At the ML-r²SCAN+rVV10 with HSE06 band edges level, TiN(001) on a LaInO3(001) substrate shows an electron barrier of 0.9 eV. According to ML-r²SCAN+rVV10 with HSE06 band edges, Ti(0001) on a polar orthorhombic hafnia-type ZrO2(110) substrate has an electron barrier of 1.1 eV. At the ML-r²SCAN+rVV10 with HSE06 band edges level, Mo(110) on SiC(110) (zinc blende structure) shows an electron barrier of 0.5 eV. At the ML-r²SCAN+rVV10 with HSE06 band edges level, Ni(001) on CaWO4(112) (scheelite structure) shows an electron barrier of 1.4 eV. According to ML-r²SCAN+rVV10 with HSE06 band edges, Pd(001) on a zinc blende-type SiC(110) substrate has an electron barrier of 0.9 eV. According to ML-r²SCAN+rVV10 with HSE06 band edges, In(101) on LiF(001) (rock salt structure) has an electron barrier of 5.9 eV. According to ML-r²SCAN+rVV10 with HSE06 band edges, TiAl(101) on Y2Si2O7(110) (thortveitite structure) has an electron barrier of 1.8 eV. According to ML-r²SCAN+rVV10 with HSE06 band edges, CoAl(110) on NaF(001) (rock salt structure) has an electron barrier of 3.8 eV. At the ML-r²SCAN+rVV10 with HSE06 band edges level, Sn(100) on MgWO4(−111) (wolframite structure) shows an electron barrier of 0.5 eV. According to ML-r²SCAN+rVV10 with HSE06 band edges, Ru(0001) on a rutile-type TiO2(101) substrate has an electron barrier of 0.7 eV. At the ML-r²SCAN+rVV10 with HSE06 band edges level, Ag(001) on an Y2Si2O7(110) substrate shows an electron barrier of 2.5 eV. At the ML-r²SCAN+rVV10 with HSE06 band edges level, Cu(111) on a polar orthorhombic hafnia-type ZrO2(110) substrate shows an electron barrier of 2.2 eV. According to ML-r²SCAN+rVV10 with HSE06 band edges, Sb(0001) on a PbWO4(101) substrate has an electron barrier of 2.4 eV. According to ML-r²SCAN+rVV10 with HSE06 band edges, Cr(110) on a BiOCl(001) substrate has an electron barrier of -0.1 eV. According to ML-r²SCAN+rVV10 with HSE06 band edges, Ag(001) on a Sb2O3(100) substrate has an electron barrier of 1.0 eV. According to ML-r²SCAN+rVV10 with HSE06 band edges, Ag(111) on a LiTaO3(11−20) substrate has an electron barrier of 1.2 eV.